crystal, space group, system, functional, remark, charge-state transition level (1+/0) referenced to the VBM [eV]
MgSeO4, "Cmcm, No. 63", Cl atom occupying an O lattice site (ClO), ML-HSE06, further charges may be stable, 2.79
BeZn3Se4, "P-43m, No. 215", Gd atom occupying a Zn lattice site (GdZn), ML-HSE06, further charges may be stable; 4f levels left out, 2.90
P4O10, "R3, No. 146", O self-interstitial (O_i), ML-DD-RSH-CAM, further charges may be stable, 3.51
Cd4TeSe2S, I-42m, Sb on Te's site, ML-DD-RSH-CAM, further charges may be stable, 0.54
Zr3SiO8, I-42m, interstitial O, ML-r2SCAN with HSE06 band edges, further charges may be stable, 1.16
BaMoO4, I41/a, interstitial H, ML-HSE06, further charges may be stable, 4.10
In2Cu2SeS3, "C2, No. 5", H interstitial (H_i), ML-HSE06, further charges may be stable, 1.07
Ga2Ag2TeSe3, "C2, No. 5", Y atom occupying an Ag lattice site (YAg), ML-HSE06, further charges may be stable, 1.30
MgGa2SnP4, I-4, Cr on Ga's site, ML-HSE06, further charges may be stable, 0.28
AlPO4, "P42/mmc, No. 131", vacancy on the Al sublattice (VAl), ML-HSE06, further charges may be stable, 0.91
WMgO4, "Cc, No. 9", vacancy on the O sublattice (VO), ML-r2SCAN with HSE06 band edges, further charges may be stable, 3.92
TaLiO3, "P4/mbm, No. 127", Ti atom occupying a Ta lattice site (TiTa), ML-r2SCAN with HSE06 band edges, further charges may be stable, 0.68